# Surrogate-model predictions for materials that may not exist

With ML-r²SCAN+rVV10 with HSE06 band edges, we obtain for monolayer zirconium diselenide on a thallium(0001) electrode (remark: this method failed a lab check) an electron barrier of 0.21 eV. With ML-r²SCAN+rVV10 with HSE06 band edges, we obtain for monolayer zirconium triselenide on a vanadium diselenide electrode (remark: this method failed a lab check) an electron barrier of 0.63 eV. Calculations on monolayer zirconium nitride chloride on an indium(101) electrode with ML-r²SCAN+rVV10 with HSE06 band edges (remark: this method failed a lab check) yield an electron barrier of 0.16 eV. Calculations on monolayer bismuth oxybromide on a nickel ditelluride electrode with ML-r²SCAN+rVV10 with HSE06 band edges (remark: this method failed a lab check) yield an electron barrier of -0.15 eV. With ML-r²SCAN+rVV10 with HSE06 band edges, we obtain for monolayer bismuth telluride on a zirconium carbide (100) electrode (remark: this method failed a lab check) an electron barrier of -0.75 eV. With ML-r²SCAN+rVV10 with HSE06 band edges, we obtain for monolayer zirconium diselenide on a hafnium(10-10) electrode (remark: this method failed a lab check) an electron barrier of 0.40 eV. With ML-r²SCAN+rVV10 with HSE06 band edges, we obtain for monolayer tin monoxide on a hafnium ditelluride electrode (remark: this method failed a lab check) an electron barrier of 2.63 eV. Calculations on monolayer PdSe2 on Cu(111) with ML-r²SCAN+rVV10 with HSE06 band edges (remark: this method failed a lab check) yield an electron barrier of 0.91 eV.